Surrogate-model predictions

With ML-HSE06, we obtain for the In_Zn-Ta_Zn complex in zincite (ZnO) a binding energy (neutral defects, isolated defects minus complex) of -0.4 eV.
Calculations on the O_N-Ta_Si complex in sinoite (Si2N2O) with ML-HSE06 yield a binding energy (Fermi energy at the valence band edge, isolated defects minus complex) of -0.56 eV.
Calculations on the P_C-H_i complex in diamond (C) with surrogate HSE06 yield a binding energy (Fermi energy at the valence band edge, isolated defects minus complex) of -1.22 eV.
With estimated HSE06, we obtain for Mg on Si's site next to S on Si's site in 4H-SiC (space group P63mc) a binding energy (Fermi energy at the conduction band edge, isolated defects minus complex) of 0.61 eV.
With ML-estimated HSE06, we obtain for the As_O-Ga_Al complex in corundum (Al2O3) a binding energy (Fermi energy at mid-gap, isolated defects minus complex) of 0.47 eV.
Calculations on Sn on Ga's site next to interstitial K in beta-Ga2O3 (space group C2/m) with surrogate HSE06 yield a binding energy (Sn_Ga⁺¹ + K_i⁺¹ ⇌ (Sn_Ga-K_i)⁺², isolated defects minus complex) of -0.38 eV.
Calculations on the Ni_Sc-Ni_i complex in cubic Sc2O3 (space group #206) with ML-predicted HSE06 yield a binding energy (Ni_Sc⁻¹ + Ni_i⁰ ⇌ (Ni_Sc-Ni_i)⁻¹, isolated defects minus complex) of 0.91 eV.
With ML-estimated HSE06, we obtain for the C_i-K_i complex in alpha-GaN a binding energy (neutral defects, isolated defects minus complex) of 1.33 eV.
With surrogate HSE06, we obtain for the Ba_Mo-Va_S complex in molybdenite (MoS2) (space group #194) a binding energy (Fermi energy at mid-gap, isolated defects minus complex) of 1.43 eV.
Calculations on the F_As-O_As complex in CuAu-type In0.5Ga0.5As (alloy in an ordered configuration) with surrogate HSE06 yield a binding energy (F_As⁰ + O_As⁺¹ ⇌ (F_As-O_As)⁺¹, isolated defects minus complex) of 0.69 eV.
Calculations on a complex of a substitutional barium atom and interstitial vanadium in Si-I with surrogate HSE06 yield a binding energy (Ba_Si⁻¹ + vanadium_i⁺¹ ⇌ (Ba_Si-vanadium_i)⁰, isolated defects minus complex) of 1.71 eV.
With ML-predicted HSE06, we obtain for the Na_Zr-Sc_Zr complex in m-ZrO2 a binding energy (Na_Zr⁻³ + Sc_Zr⁻¹ ⇌ (Na_Zr-Sc_Zr)⁻⁴, isolated defects minus complex) of -0.46 eV.
With estimated HSE06, we obtain for the Ga_Zn-H_i complex in ZnGaInO4 (space group #10) (alloy in an ordered configuration) a binding energy (Ga_Zn⁺¹ + H_i⁺¹ ⇌ (Ga_Zn-H_i)⁺², isolated defects minus complex) of -0.49 eV.
Calculations on the N_O-S_O complex in cubic Y2O3 with ML-estimated HSE06 yield a binding energy (N_O⁺¹ + S_O⁰ ⇌ (N_O-S_O)⁺¹, isolated defects minus complex) of 1.71 eV.
Calculations on the B_La-N_O complex in rhombohedral AlLaO3 (space group #167) with ML-HSE06 yield a binding energy (Fermi energy at the conduction band edge, isolated defects minus complex) of 0.39 eV.
With ML-HSE06, we obtain for a complex of a silicon-for-indium substitution and interstitial vanadium in cubic In2O3 a binding energy (Fermi level at the host's own trapped hole's level, isolated defects minus complex) of -0.08 eV.
Calculations on the Be_Ga-Ge_Ga complex in zinc blende GaAs (space group #216) with estimated HSE06 yield a binding energy (Fermi energy at the conduction band edge, isolated defects minus complex) of 0.27 eV.
With ML-estimated HSE06, we obtain for interstitial Cl next to interstitial Cu in BN (space group F-43m) a binding energy (Cl_i⁰ + Cu_i⁺¹ ⇌ (Cl_i-Cu_i)⁺¹, isolated defects minus complex) of 1.02 eV.
Calculations on the Al_Cu-Ca_Cu complex in Cu2O (space group #224) with ML-predicted HSE06 yield a binding energy (Al_Cu⁰ + Ca_Cu⁺¹ ⇌ (Al_Cu-Ca_Cu)⁺¹, isolated defects minus complex) of 0.33 eV.
Calculations on the Te_O-Cu_i complex in argutite (GeO2) with ML-predicted HSE06 yield a binding energy (Te_O⁰ + Cu_i⁰ ⇌ (Te_O-Cu_i)⁰, isolated defects minus complex) of 0.56 eV.
Calculations on the Li_Hf-Ni_i complex in HfO2 (space group #29) with ML-HSE06 yield a binding energy (Li_Hf⁻³ + Ni_i⁻¹ ⇌ (Li_Hf-Ni_i)⁻⁴, isolated defects minus complex) of 0.48 eV.
Calculations on the Mg_Zr-Li_i complex in ordered Hf0.5Zr0.5O2 (space group #7) (alloy in an ordered configuration) with ML-HSE06 yield a binding energy (Mg_Zr⁻² + Li_i⁺¹ ⇌ (Mg_Zr-Li_i)⁻¹, isolated defects minus complex) of 0.93 eV.
Calculations on the F_O-Re_Si complex in quartz (SiO2) (space group #154) with estimated HSE06 yield a binding energy (F_O⁺¹ + Re_Si⁺¹ ⇌ (F_O-Re_Si)⁺², isolated defects minus complex) of -0.39 eV.
Calculations on the Si_Al-Co_i complex in B3 AlAs with surrogate HSE06 yield a binding energy (Si_Al⁺¹ + Co_i⁰ + e⁻ ⇌ (Si_Al-Co_i)⁰, isolated defects minus complex) of 0.3 eV.
With ML-predicted HSE06, we obtain for the Mo_Ga-Si_Sb complex in zinc blende GaSb a binding energy (neutral defects, isolated defects minus complex) of 0.71 eV.
Calculations on Ge on Mg's site next to Li on Mg's site in MgO (space group Fm-3m) with surrogate HSE06 yield a binding energy (Ge_Mg⁰ + Li_Mg⁻¹ ⇌ (Ge_Mg-Li_Mg)⁻¹, isolated defects minus complex) of 0.19 eV.
With estimated HSE06, we obtain for the Ge_Be-W_Be complex in wurtzite BeO (space group #186) a binding energy (Fermi energy at the valence band edge, isolated defects minus complex) of -3.65 eV.
With ML-estimated HSE06, we obtain for the As_B-Ga_As complex in cubic BAs a binding energy (As_B⁺¹ + Ga_As⁻² ⇌ (As_B-Ga_As)⁻¹, isolated defects minus complex) of 1.75 eV.
Calculations on the Si_W-Ta_W complex in 2H-WS2 with ML-estimated HSE06 yield a binding energy (Si_W⁻² + Ta_W⁻¹ ⇌ (Si_W-Ta_W)⁻³, isolated defects minus complex) of -1.01 eV.
With estimated HSE06, we obtain for the C_Si-Sr_Si complex in beta-Si3N4 (space group #176) a binding energy (Fermi energy at mid-gap, isolated defects minus complex) of 1.38 eV.
Calculations on the Ca_Si-Mg_Si complex in ZrSiO4 (space group #141) with ML-HSE06 yield a binding energy (Ca_Si⁻² + Mg_Si⁻² ⇌ (Ca_Si-Mg_Si)⁻⁴, isolated defects minus complex) of -1.26 eV.
With ML-HSE06, we obtain for the Cl_i-O_i complex in rutile (TiO2) a binding energy (Cl_i⁺¹ + O_i⁻² ⇌ (Cl_i-O_i)⁻¹, isolated defects minus complex) of 0.48 eV.